# Estimates from a network trained on simulations (not simulated directly)

Task: estimate the ML-DFT-r2SCAN result for the (103) facet of Y2IrAuC [P4/mmm].
Answer: surface energy σ 1.5 J/m2

Q: What does ML-DFT-HSE06 give for In4HfSe2S6 [R3m]?
A: The electronic part of the relative permittivity (εel) is 6.9.

Task: estimate the ML-r²SCAN+rVV10 result for the SrCuAs (0001) (P63/mmc)/TiSi (210) (Pnma) interface (remark: this method failed a lab check).
Answer: ideal work of separation 1.1 J/m2

Q: What does ML-DFT-r2SCAN give for La2NiAl7 [I41md]?
A: The intraband plasma frequency is 2.8 eV.

Task: estimate the ML-PBEsol+U result for CoGaO3 [R3].
Answer: electronic part of the relative permittivity (εel) 7.3

Q: What does ML-DFT-r2SCAN give for M-neodymium orthoniobate (calculated at 300 K)?
A: The isotope-pure lattice thermal conductivity (LTC) is 4 W m-1 K-1.

Task: estimate the ML-r²SCAN+rVV10 result for CoSn6IrF6 [R-3].
Answer: hole effective mass 2.0 mₑ

Q: What does ML-r²SCAN with HSE06 band edges give for Cl on S's site in ZnS [P3m1] (remark: further charges may be stable)?
A: The transition level ε(1−/0) measured from the VBM is 3.3 eV.

Task: estimate the ML-r²SCAN+rVV10 result for melt-quenched amorphous Si0.75Zr0.25O1.455N0.364 (remark: a learned potential made the glass).
Answer: ρ 3.2 g/cm³

Task: estimate the ML-DFT-r2SCAN result for Ca2AlVO6 [C2/m] (remark: without LO-TO splitting).
Answer: top zone-centre optical mode 847 cm-1

Q: What does ML-r²SCAN and r²SCAN+rVV10 give for Sb4Se3S3 [P21/m]?
A: The εs is 67.

Q: What does ML-DFT-r2SCAN give for W5Ga6 [Cmmm]?
A: The average linear thermal expansion coefficient at 300 K is 9 ppm/K.

Task: estimate the ML-DFT-HSE06 result for melt-quenched amorphous (La2O3)0.479(Al2O3)0.202(SiO2)0.319 (remark: a learned potential made the glass).
Answer: estimated electronic band gap taking tail states into account 5.3 eV

Task: estimate the ML-DFT-r2SCAN result for Na2TaN2 [P-3m1].
Answer: formation energy per atom -0.8 eV atom⁻¹

Q: What does ML-r²SCAN+D3 give for melt-quenched amorphous Ge20As3Se77 (remark: a learned potential made the glass)?
A: The formation energy per atom is -0.1 eV atom⁻¹.

Task: estimate the ML model of a dielectric-dependent hybrid+SOC result for the KTaO3/Sr0.5Ca0.5Sn0.25Ti0.75O3 interface, coherently strained to (001)-oriented KTaO3 (remark: this method failed a lab check).
Answer: Ec(second layer) - Ec(first layer) 0.2 eV

Q: What does ML-DFT-r2SCAN give for IrN3F2 [P-6c2]?
A: The ε∞ (r2SCAN) is 3.0.

Task: estimate the ML-DFT-r2SCAN result for SrMgZr28Al7In23 [Fmmm].
Answer: estimated bandgap energy 0.0 eV

Task: estimate the ML-r²SCAN+rVV10 with HSE06 band edges result for CoAl (110) on In2O3 (110) (bixbyite type).
Answer: electron injection barrier -0.4 eV

Task: estimate the ML-PBEsol+SOC result for Ca3Sb [C2/m].
Answer: resistivity ρ at 300 K 63 μΩ·cm

Task: estimate the ML-r²SCAN+rVV10 result for melt-quenched amorphous Si0.55Ca0.45O0.62N0.62 (remark: a learned potential made the glass).
Answer: ρ 2.9 g/cm³

Task: estimate the ML-r²SCAN, quasi-harmonic to first order result for harmunite (monocalcium ferrite).
Answer: mean linear thermal expansion coefficient at 300 K from r2SCAN 10 ppm/K

Q: What does ML-DFT-HSE06 give for Y2CuS6 [C2/m]?
A: The estimated bandgap energy is 0.3 eV.

Q: What does ML-HSE06+SOC give for the In0.4375Ga0.5625P/MgS interface, coherently strained to (001)-oriented GaAs (remark: this method failed a lab check)?
A: The Ev(first layer) - Ev(second layer) is 2.1 eV.